A fitted model's guesses for known or invented materials (not calculations)

With ML-r2SCAN+rVV10 with HSE06 band edges, we obtain for a CuZn (110) coating on NaF (001) (rock salt type) an n-SBH of 4.1 eV.
With ML-HSE06+SOC, we obtain for the interface of GaP0.875As0.125 with GaP0.125As0.875 on InP(001) (remark: this method failed a lab check) a VBO (GaAs0.125P0.875 relative to GaAs0.875P0.125) of -0.2 eV.